Estimated by a model fitted to DFT

estimated r2SCAN+rVV10 gives PdSb2(110) (Pa-3) covered by NiSi2(110) (Fm-3m) an ideal work of separation of 1.87 J m-2.